Values estimated by a neural network.

glassy (Al2O3)0.43(In2O3)0.346(Ga2O3)0.093(SiO2)0.131 was studied in ML-r2SCAN+rVV10 (remark: a learned potential made the glass), where its formation energy equals -2.53 eV/atom.

Within ML-r2SCAN+rVV10, rhombohedral InSe(0001) deposited on RuO2(110) (remark: this method failed a lab check) is found to have a work of separation of 0.38 J/m².

The (211) surface of FeSi2 (Fm-3m) was studied in ML-r2SCAN, where its work function equals 4.79 eV.

Within ML-HSE06, mercury selenide (P3221) is found to have an electronic permittivity of 9.2.

An interstitial hydrogen atom in NaPbB5O9 (P21/c) (growth conditions most conducive to defect formation) was studied in ML-r2SCAN with HSE06 band edges (remark: further charges may be stable), where its formation energy with Fermi level in mid gap equals 1.21 eV.

amorphous Co74Y21B5 was studied in ML-r2SCAN (remark: a learned potential made the glass; the modulus is about 15% above a fully relaxed glass's), where its Young's modulus equals 94 GPa.

MoPdAg2 (P-1) was studied in ML-r2SCAN, where its plasma frequency equals 4.90 eV.

Within ML-HSE06 + SOC, the GaAs1−xSbx (x = 0.6875)/In0.125Ga0.875As0.125Sb0.875 heterojunction, coherently strained to (001)-oriented InP (remark: this method failed a lab check) is found to have an electron barrier from the first layer into the second of 0.10 eV.

Within ML-r2SCAN, amorphous Al73Si27 oxynitride with 16% N (remark: a learned potential made the glass) is found to have a static dielectric constant of 7.9.

Y2Au on Si(001) was studied in ML-r2SCAN, where its interface energy equals -0.32 J/m².

ScF3(100)/ZnTe(100) was studied in ML-r2SCAN+rVV10 with HSE06 band edges, where its valence offset (film less substrate) equals -6.37 eV.

Sr3Hf6Ta6N20 (Pna21) was studied in ML-r2SCAN, where its hole mass equals 2.01 m_e.